Surrogate-model predictions

compound & symmetry & system & functional & remark & result \\
\hline
wurtzite GaN & - & Br replacing a N atom next to Nb replacing a Ga atom & ML-predicted HSE06 & shallow levels aren't counted & transition level below conduction band (+3/+2) 1.82 eV \\
alpha-quartz SiO2 & P3221 & Ba occupying one Si site as a nearest neighbour of interstitial C & estimated HSE06 & shallow levels aren't counted & +2/+1 transition level relative to the CBM (downward) 6.87 eV \\